Approximate values from a learned model for known or invented materials:

| formula | space group | method | optical reflectivity R at 450 nm [%] |
|---|---|---|---|
| tetragonal Mg₂Sc₂Am₂O | I4/mmm | ML-DFT (r2SCAN) | 49 |